Surrogate-model predictions

According to surrogate r²SCAN, vacancy-mediated vanadium diffusion on the silicon sublattice in Si (q=+1) has a migration barrier of 1.75 eV.
At the ML-predicted HSE06 level, interstitial cobalt (Co_i) diffusion in rutile GeO2 in P42/mnm (q=+3) shows a migration barrier of 2.08 eV.
At the ML-predicted r²SCAN level, migration of the K_Al–V_Al pair in corundum Al2O3 in R-3c (q=-5) shows a migration barrier of 2.58 eV.
At the estimated HSE06 level, interstitial hafnium (Hf_i) diffusion in GaP (q=+4) shows a migration barrier of 2.11 eV.
According to surrogate HSE06, interstitial bismuth (Bi_i) diffusion in bixbyite Y2O3 in Ia-3 (q=+5) has a migration barrier of 2.26 eV.
According to surrogate r²SCAN, migration of the H_C–V_C pair in 4H-SiC in P63mc (q=-1) has a migration barrier of 3.27 eV.
At the surrogate HSE06 level, migration of the W_Sn–V_Sn pair in rutile SnO2 in P42/mnm (q=-4) shows a migration barrier of 3.66 eV.
According to ML-r²SCAN, As migration by the interstitial mechanism in HfZrO4 in Pc (ordered ferroelectric, charge +1) has a migration barrier of 1.21 eV.
According to surrogate r²SCAN, interstitial hydrogen (H_i) diffusion in Pt has a migration barrier of 0.61 eV.
At the surrogate r²SCAN level, migration of the Sr_In–V_In pair in InP (q=-4) shows a migration barrier of 2.03 eV.
At the surrogate HSE06 level, interstitial vanadium diffusion in AlN (q=+3) shows a migration barrier of 2.1 eV.
According to ML-estimated r²SCAN, interstitial niobium (Nb_i) diffusion in monoclinic ZrO2 in P21/c (q=+2) has a migration barrier of 2.57 eV.
At the surrogate r²SCAN level, interstitial sulfur (S_i) diffusion in ZnTe (q=+2) shows a migration barrier of 0.76 eV.
According to ML-HSE06, Fe migration by the interstitial mechanism in LaAlO3 in R-3c (rhombohedral, charge 0) has a migration barrier of 1.23 eV.
According to ML-estimated r²SCAN, migration of the Nb_Au–V_Au pair in Au has a migration barrier of 0.88 eV.
At the surrogate r²SCAN level, interstitial zirconium (Zr_i) diffusion in diamond-cubic C in Fd-3m (q=+1) shows a migration barrier of 2.4 eV.
According to ML-predicted r²SCAN, interstitial platinum (Pt_i) diffusion in zinc-blende ZnS in F-43m (q=+1) has a migration barrier of 0.47 eV.
According to surrogate HSE06, Ag migration by the interstitial mechanism in Ga2O3 in C2/m (β-phase, charge +2) has a migration barrier of 0.49 eV.
According to ML-HSE06, migration of the Ge_Zn–V_Zn pair in ZnSe (q=0) has a migration barrier of 1.87 eV.
According to ML-HSE06, interstitial platinum (Pt_i) diffusion in GaSb (q=0) has a migration barrier of 0.54 eV.
According to ML-predicted HSE06, migration of the W_Ga–V_Ga pair in GaAs (q=0) has a migration barrier of 2.34 eV.
According to ML-estimated r²SCAN, interstitial hydrogen (H_i) diffusion in ZnO (q=-1) has a migration barrier of 1.17 eV.
At the ML-r²SCAN level, interstitial molybdenum (Mo_i) diffusion in rutile TiO2 in P42/mnm (q=+4) shows a migration barrier of 1.57 eV.
At the surrogate r²SCAN level, interstitial yttrium (Y_i) diffusion in zinc-blende BN in F-43m (q=+1) shows a migration barrier of 1.99 eV.
At the estimated r²SCAN level, interstitial arsenic (As_i) diffusion in bixbyite Sc2O3 in Ia-3 (q=-1) shows a migration barrier of 1.21 eV.